Estimates, from a fitted model

Columns: ML-estimated tensile modulus [GPa]; ML-estimated highest phonon frequency [cm⁻¹]; ML-estimated ΔH_f [eV/atom]; ML-estimated isotropic shear modulus [GPa]; ML-estimated total thermal conductivity [W/(m K)]
SrSi1.99Ga0.01: 80, 445, -0.40, 33, 8.9
Mg0.2Cu0.8Te: 43.1, 256, -0.29, 16, 13.6
Ti0.88Ta0.12C: 474, 710, -0.96, 200, 35.0
GdRh3C0.88B0.12: 181, 543, -0.55, 71, 6.3
SnSi3Te4: 39.6, 356, -0.19, 16, 1.34
MgAl3: 73, 305, -0.04, 28, 148
Ti0.51V0.49C: 480, 709, -0.77, 200, 31.6
CeSn2.6Pb0.4 (No. 221): 69, 155, -0.60, 26, 19.1
Mn4Ge7: 145, 266, -0.09, 57, 7.9
Li2S0.93Se0.07: 74, 419, -1.53, 32, 7.4
Li3Bi2: 37.2, 286, -0.49, 15, 11.3
Nb0.3Ti0.6486Mn0.0414Cr2.01: 216, 402, -0.05, 80, 30.6
Sr2GdNbO6: 172, 763, -3.37, 67, 2.25
Gd5Mg4.75In0.25Al12Fe4Si6: 148, 416, -0.45, 61, 2.46
Ta0.81V0.19C: 507, 721, -0.69, 220, 25.6
TiN0.0768C0.8832: 469, 680, -1.02, 200, 36.4
LaC3: 115, 2004, -0.18, 45, 18.4
Ti0.37V0.63C: 479, 706, -0.71, 200, 28.2
H5ReN2O3: 26.4, 2906, -0.71, 10, 1.99